Learned estimates of DFT results for materials that may not exist

MnSe<sub>3</sub>Th in Cmcm, orthorhombic by ML-DFT-HSE06 → ε<sub>∞</sub> 8.6
Al-terminated AlB<sub>2</sub>(0001) covered by Ag(111) by ML-r2SCAN+rVV10 (remark: this method failed a lab check) → work of separation 2.17 J m⁻²